Rough figures, taken from calculations and perturbed at random

Calculations on the Ge_Al-La_Al associate in corundum (Al2O3) with approximate HSE06 yield a transition level above valence band (+2/+1) of 0.55 eV.

With approximate HSE06, we obtain for the Al_B-C_B associate in hexagonal BN a binding energy (positive if they attract) (Al_B(-1) + C_B(0) → Al_B–C_B(-1)) of 0.76 eV.

With approximate HSE06, we obtain for C on Si's site next to interstitial Co in diamond cubic Si (Fd-3m) a binding energy (positive if they attract) (Fermi level at the valence band's top) of -0.13 eV.

Calculations on the Al_Zr-Cl_O associate in monoclinic ZrO2 with approximate HSE06 yield a transition level below conduction band (0/-1) of 0.35 eV.

Calculations on the Al_C-N_C associate in C (Fd-3m) with approximate HSE06 yield a transition level above valence band (-1/-2) of 5.86 eV.

With approximate HSE06, we obtain for the C_O-F_O associate in ferroelectric orthorhombic HfO2 (remark: the host may rearrange around C_O–F_O(+5); C_O–F_O(+5) may not be converged; the host may rearrange around C_O(+4)) a binding energy (positive if they attract) (C_O(+4) + F_O(+1) → C_O–F_O(+5)) of -0.37 eV.

With approximate r²SCAN, we obtain for Br migration by the interstitial mechanism in TiO2 (I41/amd) (anatase, charge +1) a migration barrier (in all three dimensions) of 1.42 eV.

Calculations on C on Si's site next to S on O's site in alpha-quartz SiO2 (P3221) with approximate HSE06 (remark: C_Si–S_O(-2) can rearrange into a lower defect; some electrons of C_Si–S_O(-2) may be the host's own; C_Si–S_O can rearrange into a lower defect; the host may rearrange around C_Si–S_O(-2); some electrons of C_Si(-2) may be the host's own; the host may rearrange around C_Si(-2)) yield a binding energy (positive if they attract) (Fermi level at the conduction band's bottom) of 1.74 eV.

Calculations on the As_Ga-In_Ga associate in zinc-blende GaAs with approximate HSE06 yield a binding energy (positive if they attract) (As_Ga(+1) + In_Ga(0) → As_Ga–In_Ga(+1)) of -0.14 eV.

Calculations on the C_Si-H_i associate in beta-Si3N4 with approximate HSE06 yield a binding energy (positive if they attract) (C_Si(0) + H_i(-1) → C_Si–H_i(-1)) of 1.92 eV.

Calculations on the P_C-S_C associate in 4H-SiC (P63mc) with approximate HSE06 yield a binding energy (positive if they attract) (P_C(+1) + S_C(+1) → P_C–S_C(+2)) of 0.18 eV.

With approximate r²SCAN, we obtain for Ta migration by the interstitial mechanism in Si2N2O (Cmc21) (orthorhombic, charge +2, unpaired electrons: 3) a migration barrier (along [0 0 1]) of 0.78 eV.